These calculated values have been blurred a little, so none is exact.

If approximate r2SCAN meta-GGA is used for Mg in the Ru matrix (T = 550 K), the resulting GB segregation energy at the energetically preferred site is about -1.0 eV.
Using approximate r2SCAN meta-GGA, we find that the GB segregation energy at the energetically preferred site for Sn in Ru at 450 K is about -1.0 eV.
For Sb in the Cu matrix (T = 600 K), the approximate r2SCAN meta-GGA GB segregation energy at the energetically preferred site is -1.3 eV.
[approximate r2SCAN meta-GGA] The GB segregation energy at the energetically preferred site for Cd in the Ta matrix (T = 550 K) is -0.29 eV.
For P in the Ag matrix (T = 550 K), the GB segregation energy at the energetically preferred site at the approximate r2SCAN meta-GGA level of theory is about -0.54 eV.
